Within ML-r2SCAN with HSE06's shift, melt-quenched amorphous SiO2–B2O3–TiO2 (55.3 mol% SiO2, 25.8 mol% B2O3, 18.9 mol% TiO2) (remark: a learned potential made the glass; this method failed a lab check) is found to have an estimated band gap energy by the Tauc method of 5.00 eV.
ordered Hf0.5Zr1.5Mn3Al (Pmmm) was studied in ML-DFT (r2SCAN), where its modulus of elasticity in shear equals 68 GPa.
Within ML-r2SCANh, ordered Li2Si0.5Ge0.5As2 (P21/c) is found to have a static dielectric constant ε0 of 13.7.
The Ni(Ti) defect in NaAg3TiTe4 (P-43m) (at the chemical potential limit most favorable to the defect) was studied in ML-r2SCAN+rVV10 with HSE06 band edges (remark: further charges may be stable), where its midgap formation energy equals 1.24 eV.